Estimates from a network trained on simulations for possibly hypothetical materials (not calculations).

ML-r2SCAN+rVV10 run on rhombohedral Mg4Te3 [R-3m, #166], (0001) slab finished: E_vac − EF = 3.81 eV
ML-HSE06 on a learned potential's paths run on tetragonal zinc tin arsenide [I-42d, #122], migration of the Zn interstitial, ion charge: 2, path: the easiest finished: migration energy barrier = 0.61 eV
ML-DFT (r2SCAN) run on orthorhombic SrSbF [Cmcm, #63] finished: estimated electronic band gap = 0.00 eV
ML-DFT (r2SCAN) run on orthorhombic La6InGa2 [Immm, #71], (001) slab finished: E_vac − EF = 2.79 eV
ML-r2SCAN with HSE06 band edges run on Mg4ZnS5 [I-4m2], Zn on S's site, in the growth that favours it most (remark: further charges may be stable) finished: defect formation energy with EF halfway between the VBM and CBM = 2.88 eV
ML-DFT (r2SCAN) run on hexagonal BaGe2Sn [P63/mmc, #194], (11-24) slab finished: surface energy = 0.42 J m⁻²
ML-DFT (r2SCAN) run on LaFe2Ge2 [I4/mmm], (001) surface finished: E_vac − EF = 2.10 eV
ML-DFT (r2SCAN) run on α-lithium praseodymium tungstate, (011) slab finished: surface energy = 0.55 J m⁻²
ML-r2SCAN and PBEsol+U run on orthorhombic SrCu2GeS4 [Pmn21, #31] finished: static dielectric constant = 11.0
ML-DFT (r2SCAN) run on orthorhombic Ta2N5Si [Pbam, #55] finished: estimated electronic band gap = 0.00 eV
an ML model of the study of a defect (r2SCAN, against HSE06's band edges, with one trapped carrier's self-interaction removed) run on triclinic La4Bi2O9 [P1, #1], Sm atom occupying a Bi lattice site (Sm_Bi) (remark: further charges may be stable) finished: mid-gap defect formation energy in the most favourable chemical-potential limit = 0.33 eV
ML-r2SCAN+rVV10 run on trigonal Li4Ag19GaBr24 [P3m1, #156] finished: electron band mass = 0.39 mₑ
ML-DFT (PBEsol) run on tetragonal VSi2Au [P4/nmm, #129] finished: compression modulus = 165 GPa
ML-DFT (PBEsol) run on hexagonal Y5Sn3 [P63/mcm, #193], (10-12) slab finished: E_vac − EF = 3.61 eV
ML-DFT (r2SCAN) run on Co-B-Hf metallic glass (36 at.% B and 22 at.% Hf, balance Co) (remark: a learned potential made the glass) finished: formation energy = -0.29 eV/atom
ML-r2SCAN+rVV10 run on trigonal Ca2GeSe3 [P-3m1, #164] finished: heat of formation = -1.57 eV/atom